Estimates for ideal, clean interfaces

formula; method; remark; work of separation [J/m²]
tetragonal Ni₃P (101) on orthorhombic FeAl₃Si₂ (110); ML-predicted r2SCAN+rVV10; -; 3.6
orthorhombic ZrPtGe (100) on fcc Ag (110); ML-predicted r2SCAN+rVV10; -; 2.6
hexagonal Nb₃Se₄ (112̄0) on hexagonal Al₅C₃N (0001); ML-predicted r2SCAN+rVV10; this method failed a lab check: work of separation; 0.4
orthorhombic BaPd (010) on tetragonal HfSiS (001); ML-predicted r2SCAN+rVV10; -; 0.8
Pm-3m TmAu(100) on P213 RhSi(100); ML-predicted r2SCAN+rVV10; -; 3.4
cubic TiC (100) on hexagonal YB₂ (101̄1); ML-predicted r2SCAN+rVV10; -; 2.8
tetragonal MoO₂ (100) on γ′-Cu₃Al (100); ML-predicted r2SCAN+rVV10; -; 1.4
α-Ti₃AlC₂ (0001) on cubic InSb (111)B; ML-predicted r2SCAN+rVV10; this method failed a lab check: work of separation; 3.2